amorphous zirconia–crystalline Ir3Cr interface by ML-r2SCAN (remark: a learned potential made the glass; this method failed a lab check) → effective work function 4.73 eV
amorphous zirconia–largely disordered Al3Cd interface by ML-r2SCAN (remark: a learned potential made the glass; this method failed a lab check) → effective work function 3.57 eV
amorphous hafnium oxide–GaW interface by ML-r2SCAN (remark: a learned potential made the glass; this method failed a lab check) → effective work function 3.94 eV
amorphous hafnium silicate–TlV interface by ML-r2SCAN (remark: a learned potential made the glass; this method failed a lab check) → effective work function 4.12 eV
amorphous alumina–AlSr interface, with 4.5 interfacial O atoms per nm² by ML-r2SCAN (remark: a learned potential made the glass; this method failed a lab check) → effective work function 3.18 eV
amorphous hafnium oxide–crystalline W3Mg interface by ML-r2SCAN (remark: a learned potential made the glass; this method failed a lab check) → effective work function 3.82 eV
largely disordered AuTi on amorphous HfO2 by ML-r2SCAN (remark: a learned potential made the glass; this method failed a lab check) → effective work function 3.82 eV
amorphous hafnium silicate–osmium interface, with 7 interfacial O atoms per nm² by ML-r2SCAN (remark: a learned potential made the glass; this method failed a lab check) → effective work function 5.80 eV
amorphous zirconia–crystalline TiAlN2 interface, with 2 interfacial O atoms per nm² by ML-r2SCAN (remark: a learned potential made the glass; this method failed a lab check) → effective work function 3.81 eV
amorphous hafnium oxide–crystalline W3Ti interface by ML-r2SCAN (remark: a learned potential made the glass; this method failed a lab check) → effective work function 3.87 eV
amorphous zirconia–W3Au interface by ML-r2SCAN (remark: a learned potential made the glass; this method failed a lab check) → effective work function 4.24 eV
amorphous hafnium silicate–crystalline Ti3Mo interface, with 7 interfacial O atoms per nm² by ML-r2SCAN (remark: a learned potential made the glass; this method failed a lab check) → effective work function 4.03 eV
crystalline PtZr on amorphous Al2O3 by ML-r2SCAN (remark: a learned potential made the glass; this method failed a lab check) → effective work function 3.86 eV
amorphous zirconia–OsCo interface by ML-r2SCAN (remark: a learned potential made the glass; this method failed a lab check) → effective work function 4.53 eV
amorphous zirconia–Be3Co interface by ML-r2SCAN (remark: a learned potential made the glass; this method failed a lab check) → effective work function 3.74 eV
crystalline AlW on amorphous ZrO2 with 7 O/nm² between them by ML-r2SCAN (remark: a learned potential made the glass; this method failed a lab check) → effective work function 3.81 eV
amorphous alumina–crystalline MoZrN2 interface by ML-r2SCAN (remark: a learned potential made the glass; this method failed a lab check) → effective work function 3.31 eV
amorphous zirconia–InPt interface by ML-r2SCAN (remark: a learned potential made the glass; this method failed a lab check) → effective work function 4.19 eV
amorphous hafnium oxide–ScNi interface by ML-r2SCAN (remark: a learned potential made the glass; this method failed a lab check) → effective work function 3.42 eV
Cu3Mo on amorphous SiO2 by ML-r2SCAN (remark: a learned potential made the glass; this method failed a lab check) → effective work function 4.02 eV
amorphous zirconia–LaTc interface, with 4.5 interfacial O atoms per nm² by ML-r2SCAN (remark: a learned potential made the glass; this method failed a lab check) → effective work function 3.45 eV
crystalline CdTi on amorphous HfO2 by ML-r2SCAN (remark: a learned potential made the glass; this method failed a lab check) → effective work function 3.66 eV
Co3Nb on amorphous SiO2 by ML-r2SCAN (remark: a learned potential made the glass; this method failed a lab check) → effective work function 4.14 eV
amorphous zirconia–crystalline Ti3WC4 interface by ML-r2SCAN (remark: a learned potential made the glass; this method failed a lab check) → effective work function 4.13 eV